AlB3C3 [P2_1/c], absolute temperature 300 K | ML-r²SCAN | kL (no isotope scattering): 44 W/m·K
CdF6Mg2 [C2/m], absolute temperature 300 K | ML-r²SCAN | kL (no isotope scattering): 4.9 W/m·K
Ga4KMg8Na3Te16 [P-1] | ML-r²SCAN | κL (avg., isotopically pure, 300 K, r2SCAN-BTE): 0.47 W/m·K
K2Mo3S4 [R-3], absolute temperature 300 K | ML-r²SCAN | kL (no isotope scattering): 1.78 W/m·K
AlCsSi7Te12 [P1], temperature: 300 | ML-r²SCAN | κL (avg., isotopically pure, 300 K, r2SCAN-BTE): 0.240 W/m·K
CaO11Ti5 [P2_1], absolute temperature 300 K | ML-r²SCAN+U | kL (no isotope scattering): 2.76 W/m·K
Cs3RbMo2O4F8 [Cm], temperature: 300 | ML-r²SCAN | κL (avg., isotopically pure, 300 K, r2SCAN-BTE): 0.51 W/m·K
C3Cl2Li6 [P2_1/c], temperature: 300 | ML-r²SCAN | κL (avg., isotopically pure, 300 K, r2SCAN-BTE): 1.85 W/m·K
Cu2FeSe4Si [I-42m], absolute temperature 300 K | ML-r²SCAN | kL (no isotope scattering): 6.1 W/m·K
Ag2GeSe4Sn [Pmn2_1], absolute temperature 300 K | ML-r²SCAN | kL (no isotope scattering): 0.50 W/m·K
O5Sr3Ti [P6_3mc] | ML-r²SCAN | κL (avg., isotopically pure, 300 K, r2SCAN-BTE): 2.77 W/m·K
In2Li2Se3Te [C2] | ML-r²SCAN | κL (avg., isotopically pure, 300 K, r2SCAN-BTE): 4.9 W/m·K
LiSr2FeN2 [P42/mnm], temperature: 300 | ML-r²SCAN | κL (avg., isotopically pure, 300 K, r2SCAN-BTE): 7.3 W/m·K
Ga3InS14V8 [P-1], absolute temperature 300 K | ML-r²SCAN | kL (no isotope scattering): 1.87 W/m·K
CsS2Y [R-3m], absolute temperature 300 K | ML-r²SCAN+rVV10 | kL (no isotope scattering): 4.2 W/m·K
Ba4OP2 [Pbca], absolute temperature 300 K | ML-r²SCAN+rVV10 | kL (no isotope scattering): 0.87 W/m·K
ordered ZnSe0.8S0.2 [I-4], temperature: 300 | ML-r²SCAN | κL (avg., isotopically pure, 300 K, r2SCAN-BTE): 16.7 W/m·K
ISY [P4/nmm] | ML-r²SCAN+rVV10 | κL (avg., isotopically pure, 300 K, r2SCAN-BTE): 2.92 W/m·K
BaSr3Zr4O12 [P1], at 300 K | ML-r²SCAN | kL (no isotope scattering): 2.34 W/m·K
HgZn5Se3S3 [Pmm2] | ML-r²SCAN+rVV10 | κL (avg., isotopically pure, 300 K, r2SCAN-BTE): 3.9 W/m·K
Be2Te3Zn [P6_3/mmc], absolute temperature 300 K | ML-r²SCAN+rVV10 | kL (no isotope scattering): 9.3 W/m·K
Au2BaGe4Na6S13 [P-1], absolute temperature 300 K | ML-r²SCAN+rVV10 | kL (no isotope scattering): 0.51 W/m·K
ClLaLiO5TiY [P4/nmm] | ML-r²SCAN | κL (avg., isotopically pure, 300 K, r2SCAN-BTE): 4.0 W/m·K
chalcopyrite lithium selenogallate, absolute temperature 300 K | ML-r²SCAN+rVV10 | kL (no isotope scattering): 10.5 W/m·K